Machine-learning estimates, not calculations

Formula & Theory & Interfacial work of separation [J/m^2] \\
\hline
F$\bar{4}$3m AlAs (110) grown on I$\bar{4}$2d ZnSnP$_2$ (101) & ML-estimated r²SCAN+rVV10 & 1.06 \\